Estimates, from a fitted model

Columns: ML-estimated band gap [eV]; ML-estimated bulk modulus [GPa]; ML-estimated shear modulus [gigapascals]
Cu2NiO3 | 1.40 110 53
RbB3SiO7 | 7.32 56 46
Cu0.9Ba0.1SO4 | 2.87 50 30
MnMoAg2O4 | 1.95 100 30
PZn2BiO6 | 3.31 90 40
Na2SrSn0.98Si0.02S4 | 3.21 30 16
RbCrSe2 (#166) | 1.41 50 29
BiP0.95As0.05O4 | 3.92 80 40
RbNaSe (Pnma) | 2.77 21 11
FeBiS | 0.16 70 50
Zn4Ag2BiH6I7 | 2.57 15 7.0
Li4.8Na1.2B4O9 | 6.64 57 34
CaLaMg2H7 | 2.80 54 40
Rb2Pd3C3O9F2 | 2.57 34 16
Li0.96Tl0.04BiS2 | 0.70 40 21
Tm1.96Nd0.04O2SiN2 (#164) | 4.14 160 72
PbSn2O4 | 2.38 42 27
MgCr2(SO)2 | 2.04 130 48
KBi3F10 | 4.54 48 23
SrZnGeSe4 | 2.45 35 19
Na0.9K0.1Si | 1.63 23 11
Ba2B5BrO9 | 5.88 58 32
Ga2Te0.3Se2.7 | 2.14 37 20
AlAs0.98P0.02 | 2.17 74 43